Estimated by a model fitted to DFT

Task: estimate the surrogate HSE06 result for the first-neighbour pair formed by O at a site normally held by N and substitutional Zn on the B site in bulk hexagonal BN.
Answer: binding energy (positive if they attract) (O_N(+1) + Zn_B(0) → O_N–Zn_B(+1)) 1.67 eV